Crystal; Symmetry; Functional; Static ε_r
ZrGeTe4; C2, No. 5; ML-r²SCAN and r²SCAN+rVV10; 19.0
Rb2LiLuF6; P2_1/c, No. 14; ML-HSE; 9.2
ZnInAsSe; Pmc2_1, No. 26; ML-r²SCANh; 11.5
Ba5Zn9Se4S10; Immm; ML-r²SCAN and r²SCAN+rVV10; 14.3
C8H12N2O5; P-1, No. 2; ML-r²SCAN and r²SCAN+rVV10; 4.21
PrAsO4; R-3m; ML-r²SCAN; 10.6
BiTeO4F; C2/m, No. 12; ML-r²SCAN0; 13.8
Ca5NbN5; Pbcm, No. 57; ML-r²SCAN and HSE06; 15.0
Ca3SbN; Pm-3m, No. 221; ML-r²SCAN and r²SCAN+rVV10; 21.9
Mg5BeO6; C2/m, No. 12; ML-r²SCAN; 11.7
MnN4H8Br2; C2/m; ML-r²SCAN+rVV10 and HSE06; 5.87
Zn2TeS; Pc; ML-r²SCAN; 9.8